# A fitted model's guesses for real and hypothetical materials (not simulated directly)

Within ML-r2SCAN, the (011) surface plane of cobalt ruthenium oxide (Co3RuO8) (Immm, No. 71) is found to have a DFT-r2SCAN OH adsorption energy of 1.0 eV.
Within an ML model of the study of adsorption in HSE06 (starting from r²SCAN's structures), the (40-1) surface plane of strontium zirconium tin oxide (Sr2ZrSn2O8) (C2/m, No. 12) is found to have an E_ads of CO (HSE06) of -0.5 eV.
intermetallic ZrNiPt4 (001) (Pmma, No. 51) was studied in ML-RPBE, where its RPBE ΔE_ads(*N) equals 0.5 eV.
Fe4Ta8TeSe3 (10-12) (P3m1, No. 156) was studied in ML-r2SCAN, where its DFT-r2SCAN OH adsorption energy equals -1.9 eV.
Within ML-RPBE, intermetallic Er2Zr5Al2Pb3 (011) (Pnma, No. 62) is found to have a RPBE ΔE_ads(*N) of -2.5 eV.
The (10-11) surface of Nb2Sn3Te3 (R-3) was studied in ML-RPBE, where its RPBE ΔE_ads(*H) equals 0.0 eV.
Cu6SeN (100) (P2/m, No. 10) was studied in an ML model of the study of adsorption in HSE06 (starting from r²SCAN's structures), where its hybrid-DFT (HSE06) adsorption energy for *O equals 1.5 eV.
The (11-20) surface of Ti2Fe3As2 (R3m) was studied in ML-r2SCAN, where its DFT-r2SCAN NH3 adsorption energy equals -1.5 eV.